Approximate values: calculated results with some random noise added.

For a system consisting of the 2D heterostructure PtS2/HfSeS (remark: this method failed a lab check: barrier for holes), the approximate r2SCAN+rVV10 with HSE06 band edges hole barrier from the lower sheet into the upper is 0.52 eV.
The value we adopt for the approximate r2SCAN energy relative to the main interface site (in place of Si, in the seventh atomic layer of Si) of Mg in place of Si at the interface of GaP on Si(001) (1.69×10¹⁴ per cm²) is 1.31 eV.
The approximate HSE06 data give the metastable transition level below conduction band (-1/-2) for the Mg_In-Mg_In associate in cubic indium sesquioxide as about 0.75 eV.
The approximate HSE06 data give the metastable transition level below conduction band (+2/+1) for the F_O-As_Si associate in low quartz (silicon dioxide) as about 5.60 eV.
For a system consisting of the C-decorated Mo Σ5(310) grain boundary (one C in void 2, one substituting for Mo at the roomy site, 2-fold cell), the approximate r2SCAN (Ansatz, on a learned potential's structure, coarse mesh) segregation energy per defect is about -0.62 eV.
Going by approximate HSE06, the binding energy (positive if they attract) (between neutral defects) for the C_N-B_Ga associate in wurtzite gallium(III) nitride should be 0.31 eV.
For a system consisting of Sn in place of Ga or In at the interface of In0.5Ga0.5P on GaAs(001) (1.56×10¹⁴ per cm²), the approximate r2SCAN energy relative to the main interface site (in place of Ga, in the interior of GaAs) is about 0.10 eV.
For N on O's site next to Sc on Hf's site in HfZrO4 (Pc, an ordered alloy), the approximate HSE06 metastable transition level above valence band (0/-1) is about 2.8 eV.
For reference, the approximate r2SCAN activation energy of diffusion for Ga migration by the vacancy mechanism in Ru (P63/mmc, hcp, on Ru's site, paired with a vacancy of Ru) is 5.3 eV.
For a monoclinic HfZrO4(10-2) [ferroelectric hafnia (210)]/ScAl3N4(010) [wurtzite (11-20)] heterostructure, approximate r2SCAN+rVV10 with HSE06 band edges gives the valence offset (film less substrate) as about -1.46 eV.
The table lists the approximate HSE06 migration barrier (along [0 0 1]) for gold diffusing interstitially in rutile germanium oxide (P42/mnm, q=+1) as about 0.63 eV.
Using approximate r2SCAN, we find that the top of the highest hop in which the guest moves for Cr migration by the vacancy mechanism in Mo (Im-3m, bcc, on Mo's site, paired with a vacancy of Mo) is 1.08 eV.
